Estimates, from a fitted model

# ML-estimated atomic volume Ω [Å³ per atom]; ML-estimated isotropic shear modulus [GPa]; ML-estimated formation enthalpy [eV/atom]
LuFe$_3$Ge$_2$S$_8$ = 19.4 31 -0.8
Cs$_2$MoI$_4$O$_{14}$ = 17.4 14 -0.9
NaSr$_3$V$_3$O$_8$F$_6$ (#15) = 13.8 30 -3.1
Cs$_{11}$NaCd$_3$BiBr$_{21}$ = 39 6.5 -1.7
Eu$_{1.99}$Ca$_{0.01}$Co$_{17}$ = 13.2 64 -0.04
Sr$_2$LuCu$_3$O$_6$ = 13.3 54 -2.2
CuBH$_4$BrO$_4$ = 10.4 19 -1.3
RbCr$_2$In$_3$H$_6$O$_{14}$ = 12.3 22 -1.6
Sr$_4$NbTa$_3$O$_{12}$ = 13.0 79 -3.1
K6In21Te34Cl = 36 10 -0.57
RbBiP2O7 = 15.0 28 -2.2
Cs$_3$YV$_2$O$_8$ (#4) = 19.2 22 -2.8
Ba$_3$SrSn$_2$O$_6$ (#164) = 19.8 29 -2.5
Ta2Tl4Te11 = 33 10 -0.29
Ba4Y4Cu3MnO15 = 14.0 59 -2.8
La$_2$Ge = 30 26 -0.72